compound  functional  interfacial energy per unit area (γ_int) [J m-2]
EuSi2/InAlP2(001) interface  ML-DFT (r2SCAN)  -0.29
Mo5Si3/ZnO(000-1) interface  ML-DFT (r2SCAN)  0.66
Sc5Si3/β-Ga2O3(001) interface  ML-DFT (r2SCAN)  -3.55
Ti2Pd/GaP(110) interface  ML-DFT (r2SCAN)  -0.06